About these data: all values are estimated by a machine-learned model of the named method and are neither calculated nor measured. Some random noise has been added.

If you need the complex binding energy for neutral defects (positive means attraction) for oxygen at an interstitial site paired with scandium at an interstitial site (O_i–Sc_i) in gallium arsenide, estimated DFT-HSE06 gives 1.7 eV.
Result for the complex formed by Si substituting for O and an Au interstitial defect in baddeleyite (ZrO2), estimated DFT-HSE06 level, binding energy (positive if they attract) (between neutral defects): 1.36 eV.
For reference, the estimated DFT-HSE06 binding energy (positive if they attract) (between neutral defects) for the complex formed by Te substituting for S and H at an interstitial site in 2H-WS2 (P6_3/mmc, hexagonal) is -0.1 eV.
The predicted defect-pair binding energy for WS2 monolayer with one P atom in place of a host S atom sitting right next to a single Mn adatom (remark: all defects neutral), using estimated DFT-HSE06, is 2.95 eV.
For a system consisting of a molybdenum–phosphorus defect pair (MoIn–PAs) in CuAu-I ordered InGaAs2 (an ordered alloy), the estimated DFT-HSE06 pairing energy for neutral pair from neutral constituents (energy released on pairing) is about 0.4 eV.
Within estimated DFT-HSE06, the binding energy Eb (neutral defects, energy released on pairing) for Co on Ce's site next to P on O's site in ceria (CeO2) (Fm-3m) comes to 5.2 eV.
The entry for C on O's site next to Zr on Sn's site in alpha-SnO (P4/nmm) records the estimated DFT-HSE06 E_bind for neutral defects (positive means attraction) as 0.95 eV.
If you need the E_bind (neutral defects, > 0 is attractive) for an interstitial Mn atom neighboring vanadium substituting for Zn in wurtzite ZnO, estimated DFT-HSE06 gives 2.0 eV.
The neutral-state binding energy obtained with estimated DFT-HSE06 for a defect pair in MoTe2 monolayer with Sb occupying one Te site next to an extra vanadium atom on the monolayer is 1.5 eV.
For the binding energy (positive if they attract) (between neutral defects) of H on O's site next to interstitial W in ZrSiO4 (I41/amd), estimated DFT-HSE06 yields 2.50 eV.
The estimated DFT-HSE06 value of the E_b for neutral defects (positive means attraction) for a Re_B-Zn_i pair in hexagonal boron nitride is 3.3 eV.
